Values estimated by a neural network (not simulated directly)

When the point defect P_Si in SiC in P63mc, no. 186 is calculated with an ML model of the study of a defect (r2SCAN, against HSE06's band edges) (remark: further charges may be stable), the defect's formation energy in mid-gap, under the growth that favours it is 0.1 eV.
We ran an ML model of the study of a defect (r2SCAN+rVV10, against HSE06's band edges) on the point defect H_i in Sr3SbN in Pm-3m, no. 221 (remark: further charges may be stable) and found that its defect's formation energy in mid-gap, under the growth that favours it is 0.1 eV.
We ran ML-r2SCAN+rVV10 with HSE06 band edges on the point defect O_Sn in CdSnAsP in I212121, no. 24 (in the growth that favours it most) (remark: further charges may be stable) and found that its formation energy with Fermi level in mid gap is 2.3 eV.
We ran ML-r2SCAN+rVV10 with HSE06 band edges on interstitial P in K5AgP2 in P63/mmc (in the growth that favours it most) (remark: further charges may be stable) and found that its formation energy with Fermi level in mid gap is 1.0 eV.
When the point defect Sb_Se in ZrSe3 in P21/m, no. 11 (in the growth that favours it most) is calculated with ML-r2SCAN+rVV10 with HSE06 band edges (remark: further charges may be stable), the formation energy with Fermi level in mid gap is 1.7 eV.
We ran ML-r2SCAN+rVV10 with HSE06 band edges on the point defect V_Cd in Mg5Cd8P4S21 in Cmc21, no. 36 (in the growth that favours it most) (remark: further charges may be stable) and found that its formation energy with Fermi level in mid gap is 0.4 eV.
When the point defect La_Rb in RbTh2Sb3 in P-3m1, no. 164 (in the growth that favours it most) is calculated with ML-r2SCAN+rVV10 with HSE06 band edges (remark: further charges may be stable), the formation energy with Fermi level in mid gap is -0.2 eV.
We ran ML-r2SCAN with HSE06 band edges on the point defect V_Pt in PtHgS in P21/c, no. 14 (in the growth that favours it most) (remark: further charges may be stable) and found that its formation energy with Fermi level in mid gap is 1.2 eV.
We ran an ML model of the study of a defect (r2SCAN, against HSE06's band edges) on Zn on Ga's site in Ag2Ga2SeS3 in C2 (remark: further charges may be stable) and found that its defect's formation energy in mid-gap, under the growth that favours it is 0.3 eV.
We ran ML-r2SCAN+rVV10 with HSE06 band edges on the point defect Si_Ga in CdGaSbSe in R3m, no. 160 (in the growth that favours it most) (remark: further charges may be stable) and found that its formation energy with Fermi level in mid gap is 0.5 eV.
We ran an ML model of the study of a defect (r2SCAN+rVV10, against HSE06's band edges, with one trapped carrier's self-interaction removed) on the point defect Li_Mg in ordered Mg0.4Cd0.6Se in I-4m2, no. 119 (remark: further charges may be stable) and found that its defect's formation energy in mid-gap, under the growth that favours it is 0.3 eV.
We ran an ML model of the study of a defect (r2SCAN, against HSE06's band edges, with one trapped carrier's self-interaction removed) on Fe on Ge's site in Ba2InAgGe4O10 in C2/c (remark: further charges may be stable) and found that its defect's formation energy in mid-gap, under the growth that favours it is 1.1 eV.
When Zn on Hg's site in HgZn4Se5 in I-4m2 (in the growth that favours it most) is calculated with ML-r2SCAN with HSE06 band edges (remark: further charges may be stable), the formation energy with Fermi level in mid gap is -0.1 eV.
When the point defect W_Ta in Sr3Ta6Si4O26 in P-62m, no. 189 (in the growth that favours it most) is calculated with ML-r2SCAN with HSE06 band edges (remark: further charges may be stable), the formation energy with Fermi level in mid gap is -0.7 eV.
We ran ML-r2SCAN+rVV10 with HSE06 band edges on the point defect F_Se in In6Se7 in P21/m, no. 11 (in the growth that favours it most) (remark: further charges may be stable) and found that its formation energy with Fermi level in mid gap is 0.7 eV.
We ran ML-r2SCAN with HSE06 band edges on the point defect Dy_Sr in SrV2O6 in C2/m, no. 12 (in the growth that favours it most) (remark: further charges may be stable) and found that its formation energy with Fermi level in mid gap is -0.1 eV.
When the point defect N_Se in ordered BaSe0.5S0.5 in R-3m, no. 166 (in the growth that favours it most) is calculated with ML-r2SCAN+rVV10 with HSE06 band edges (remark: further charges may be stable), the formation energy with Fermi level in mid gap is 1.6 eV.
When the point defect Be_i in zircon-type HfSiO4 (in the growth that favours it most) is calculated with ML-r2SCAN with HSE06 band edges (remark: further charges may be stable), the formation energy with Fermi level in mid gap is 1.3 eV.
We ran ML-r2SCAN with HSE06 band edges on the point defect Se_Rb in RbSbSe2 in C2/c, no. 15 (in the growth that favours it most) (remark: further charges may be stable) and found that its formation energy with Fermi level in mid gap is 0.7 eV.
When the point defect H_i in CsSnP3 in R-3m, no. 166 is calculated with an ML model of the study of a defect (r2SCAN+rVV10, against HSE06's band edges) (remark: further charges may be stable), the defect's formation energy in mid-gap, under the growth that favours it is 1.2 eV.
We ran ML-r2SCAN with HSE06 band edges on Ge on V's site in BiVO4 in I41/amd (in the growth that favours it most) (remark: further charges may be stable) and found that its formation energy with Fermi level in mid gap is 0.3 eV.
When the point defect V_Zn in Ca4ZnGe2N6 in Fddd, no. 70 (in the growth that favours it most) is calculated with ML-r2SCAN with HSE06 band edges (remark: further charges may be stable), the formation energy with Fermi level in mid gap is 2.4 eV.
We ran ML-r2SCAN with HSE06 band edges on N vacancy in C14H12N2O3 in P21/c (in the growth that favours it most) (remark: further charges may be stable) and found that its formation energy with Fermi level in mid gap is 1.3 eV.
We ran ML-r2SCAN with HSE06 band edges on the point defect Mg_Cu in Bi2CuVO6 in P21/c, no. 14 (in the growth that favours it most) (remark: further charges may be stable) and found that its formation energy with Fermi level in mid gap is 0.5 eV.
We ran ML-r2SCAN with HSE06 band edges on the point defect V_C in GaSi4C4N in C2, no. 5 (in the growth that favours it most) (remark: further charges may be stable) and found that its formation energy with Fermi level in mid gap is 3.1 eV.
When Sn on As's site in CsSbAs in I-4 (in the growth that favours it most) is calculated with ML-r2SCAN with HSE06 band edges (remark: further charges may be stable), the formation energy with Fermi level in mid gap is 0.7 eV.
We ran ML-r2SCAN+rVV10 with HSE06 band edges on O on As's site in GeSi2As3 in C2/m (in the growth that favours it most) (remark: further charges may be stable) and found that its formation energy with Fermi level in mid gap is 2.7 eV.
When the point defect Cl_O in SrVO2(SeO3)F in Pbca, no. 61 (in the growth that favours it most) is calculated with ML-r2SCAN with HSE06 band edges (remark: further charges may be stable), the formation energy with Fermi level in mid gap is 1.3 eV.
When the point defect I_O in CaNb2O6 in Pbam, no. 55 (in the growth that favours it most) is calculated with ML-r2SCAN with HSE06 band edges (remark: further charges may be stable), the formation energy with Fermi level in mid gap is 1.5 eV.
When the point defect Sc_Mg in MgTe in P63/mmc, no. 194 (in the growth that favours it most) is calculated with ML-r2SCAN+rVV10 with HSE06 band edges (remark: further charges may be stable), the formation energy with Fermi level in mid gap is -0.6 eV.
When the point defect Co_i in IrSb2 in P21/c, no. 14 (in the growth that favours it most) is calculated with ML-r2SCAN with HSE06 band edges (remark: further charges may be stable), the formation energy with Fermi level in mid gap is 2.1 eV.
When the point defect Ge_i in CdGeAs2 in I-42d, no. 122 (in the growth that favours it most) is calculated with ML-r2SCAN+rVV10 with HSE06 band edges (remark: further charges may be stable), the formation energy with Fermi level in mid gap is 2.6 eV.